Machine-learning estimates, not calculations

formula  symmetry  system  theory  remark  result
zinc-blende GaP  F$\bar{4}$3m, cubic  iron-sulfur pair (Fe$_\text{i}$–S$_\text{P}$)  surrogate hybrid DFT (HSE06)  -  binding energy of the complex (S$_\text{P}^{+}$ + Fe$_\text{i}^{+}$ ⇌ (S$_\text{P}$–Fe$_\text{i}$)$^{2+}$, isolated defects minus complex) -0.49 eV
4H-SiC  P6$_{3}$mc, hexagonal  sulfur-germanium pair (SSi–GeSi)  estimated hybrid DFT (HSE06)  -  binding energy of the complex (Ge$_\text{Si}^{0}$ + S$_\text{Si}^{2+}$ ⇌ (Ge$_\text{Si}$–S$_\text{Si}$)$^{2+}$, isolated defects minus complex) 0 eV
monoclinic ZrO2  P21/c  Zn on Zr's site next to interstitial H  ML-estimated hybrid DFT (HSE06)  shallow levels aren't counted  transition level ε(-/3-) measured from the VBM 4.59 eV
diamond-cubic Ge  Fd-3m  C on Ge's site next to Sb on Ge's site  surrogate hybrid DFT (HSE06)  -  binding energy of the complex (neutral pair from neutral constituents, isolated defects minus complex) 0.06 eV
ZnS  F$\bar{4}$3m, cubic  migration of the titanium interstitial, zinc-blende, neutral charge state  ML-predicted hybrid DFT (HSE06)  -  migration barrier 1.22 eV
c-In$_{2}$O$_{3}$  -  vacancy-carbon pair (VIn–CO)  surrogate hybrid DFT (HSE06)  -  binding energy of the complex (C$_\text{O}^{4+}$ + V$_\text{In}^{-}$ ⇌ (C$_\text{O}$–V$_\text{In}$)$^{3+}$, isolated defects minus complex) 6.34 eV
hafnon (HfSiO$_{4}$)  -  copper-cadmium pair (CuHf–CdSi)  ML-predicted hybrid DFT (HSE06)  shallow levels aren't counted  acceptor ionization energy (0/-) 0.96 eV
CaF2  Fm-3m  interstitial Cl next to interstitial F  ML-predicted hybrid DFT (HSE06)  -  binding energy of the complex (Cl$_\text{i}^{-}$ + F$_\text{i}^{-}$ ⇌ (Cl$_\text{i}$–F$_\text{i}$)$^{2-}$, isolated defects minus complex) -0.04 eV
SiGe  F-43m  Ru migration by the interstitial mechanism, ordered zinc-blende, charge +1  ML-hybrid DFT (HSE06)  -  migration barrier 0.97 eV
argutite (GeO$_{2}$)  -  beryllium-beryllium pair (BeGe–BeGe)  ML-predicted hybrid DFT (HSE06)  -  binding energy of the complex (Be$_\text{Ge}^{2-}$ + Be$_\text{Ge}^{-}$ ⇌ (Be$_\text{Ge}$–Be$_\text{Ge}$)$^{3-}$, isolated defects minus complex) -0.13 eV
diamond cubic Si  -  aluminum-silver pair (AlSi–AgSi)  ML-predicted hybrid DFT (HSE06)  shallow levels aren't counted  transition level ε(0/-) measured down from the CBM 0.52 eV
quartz (SiO$_{2}$)  P3$_{2}$21, trigonal  potassium-potassium pair (K$_\text{i}$–K$_\text{i}$)  estimated hybrid DFT (HSE06)  -  binding energy of the complex (K$_\text{i}^{-}$ + K$_\text{i}^{+}$ ⇌ (K$_\text{i}$–K$_\text{i}$)$^{0}$, isolated defects minus complex) 2.11 eV
cubic AlAs  -  germanium-silver pair (GeAl–AgAl)  estimated hybrid DFT (HSE06)  shallow levels aren't counted  acceptor ionization energy (0/-) 0.84 eV
monoclinic HfO$_{2}$  P2$_{1}$/c, monoclinic  fluorine-niobium pair (F$_\text{i}$–Nb$_\text{Hf}$)  ML-predicted hybrid DFT (HSE06)  shallow levels aren't counted  transition level ε(-/2-) measured from the VBM 4.68 eV
monoclinic Ga$_{2}$O$_{3}$  -  germanium-cadmium pair (GeGa–CdGa)  estimated hybrid DFT (HSE06)  -  binding energy of the complex (Cd$_\text{Ga}^{+}$ + Ge$_\text{Ga}^{+}$ ⇌ (Cd$_\text{Ga}$–Ge$_\text{Ga}$)$^{2+}$, isolated defects minus complex) -0.14 eV
α-GaN  -  oxygen-lithium pair (O$_\text{i}$–Li$_\text{i}$)  ML-hybrid DFT (HSE06)  -  binding energy of the complex (Li$_\text{i}^{+}$ + O$_\text{i}^{0}$ ⇌ (Li$_\text{i}$–O$_\text{i}$)$^{+}$, isolated defects minus complex) 0.55 eV
InGaZnO$_{4}$  P2/m, monoclinic  migration of the platinum interstitial, ordered crystalline, 1+ charge state  ML-predicted DFT (r2SCAN)  -  migration barrier 1.16 eV
CdTe  F$\bar{4}$3m, cubic  migration of the tungsten interstitial, zinc-blende, 4+ charge state  ML-hybrid DFT (HSE06)  -  migration barrier 1.5 eV
ceria (CeO$_{2}$)  Fm$\bar{3}$m, cubic  zirconium-lithium pair (ZrCe–LiCe)  surrogate hybrid DFT (HSE06)  -  binding energy of the complex (Li$_\text{Ce}^{-}$ + Zr$_\text{Ce}^{0}$ ⇌ (Li$_\text{Ce}$–Zr$_\text{Ce}$)$^{-}$, isolated defects minus complex) 0.5 eV
ZB GaAs  -  vacancy-scandium pair (VAs–ScGa)  ML-predicted hybrid DFT (HSE06)  shallow levels aren't counted  transition level ε(+/-) measured from the VBM 0.72 eV
ordered Hf$_{0.5}$Zr$_{0.5}$O$_{2}$  Pc, monoclinic  germanium-germanium pair (GeZr–GeHf), ordered alloy phase  estimated hybrid DFT (HSE06)  shallow levels aren't counted  transition level ε(2-/4-) measured from the VBM 4.49 eV
sphalerite ZnTe  -  nitrogen-arsenic pair (NTe–AsTe)  surrogate hybrid DFT (HSE06)  -  binding energy of the complex (As$_\text{Te}^{-}$ + N$_\text{Te}^{-}$ ⇌ (As$_\text{Te}$–N$_\text{Te}$)$^{2-}$, isolated defects minus complex) -0.17 eV
h-BN  P63/mmc  Sc on B's site next to a vacancy of B  ML-predicted hybrid DFT (HSE06)  -  binding energy of the complex (neutral pair from neutral constituents, isolated defects minus complex) 3 eV
sinoite (Si$_{2}$N$_{2}$O)  -  tin-niobium pair (SnSi–NbSi)  ML-predicted hybrid DFT (HSE06)  -  binding energy of the complex (Nb$_\text{Si}^{-}$ + Sn$_\text{Si}^{0}$ ⇌ (Nb$_\text{Si}$–Sn$_\text{Si}$)$^{-}$, isolated defects minus complex) 0.4 eV
cubic Sc$_{2}$O$_{3}$  -  carbon-zirconium pair (C$_\text{i}$–Zr$_\text{Sc}$)  estimated hybrid DFT (HSE06)  -  binding energy of the complex (Zr$_\text{Sc}^{+}$ + C$_\text{i}^{4+}$ ⇌ (Zr$_\text{Sc}$–C$_\text{i}$)$^{5+}$, isolated defects minus complex) -1.01 eV
WSe$_{2}$  P6$_{3}$/mmc, hexagonal  migration of the boron interstitial, bulk 2H, 1- charge state  ML-predicted hybrid DFT (HSE06)  -  migration barrier 1.29 eV
C  Fd$\bar{3}$m, cubic  diffusion of the Sb$_\text{C}$-V$_\text{C}$ complex, diamond-cubic, 1+ charge state  ML-DFT (r2SCAN)  -  migration barrier 10.56 eV
anatase TiO2  I41/amd  Br on O's site next to Sc on Ti's site  estimated hybrid DFT (HSE06)  shallow levels aren't counted  transition level ε(4+/2+) measured from the VBM 0.72 eV
Co  P6$_{3}$/mmc, hexagonal  diffusion of the H$_\text{Co}$-V$_\text{Co}$ complex, hcp  ML-predicted DFT (r2SCAN)  -  migration barrier 0.6 eV
wurtzite AlN  -  oxygen-silicon pair (O$_\text{i}$–Si$_\text{Al}$)  ML-estimated hybrid DFT (HSE06)  -  binding energy of the complex (Si$_\text{Al}^{+}$ + O$_\text{i}^{2-}$ ⇌ (Si$_\text{Al}$–O$_\text{i}$)$^{-}$, isolated defects minus complex) 1.12 eV
cubic BAs  F$\bar{4}$3m, cubic  manganese-molybdenum pair (Mn$_\text{i}$–Mo$_\text{B}$)  estimated hybrid DFT (HSE06)  -  binding energy of the complex (neutral pair from neutral constituents, isolated defects minus complex) 0.91 eV
cubic Y$_{2}$O$_{3}$  -  carbon-vacancy pair (C$_\text{i}$–V$_\text{O}$)  ML-estimated hybrid DFT (HSE06)  -  binding energy of the complex (V$_\text{O}^{+}$ + C$_\text{i}^{2-}$ ⇌ (V$_\text{O}$–C$_\text{i}$)$^{-}$, isolated defects minus complex) 2.08 eV